Compound	Theory	Remark	Ideal work of separation [J/m²]
scheelite-type ZrGeO4(112) on top of monoclinic AlGa3N4(010) [wurtzite (11-20)]	ML-r²SCAN+rVV10	this method failed a lab check	2.02
hexagonal K3Sb(10-10) on top of cubic Ge(110)	ML-r²SCAN+rVV10	this method failed a lab check	0.79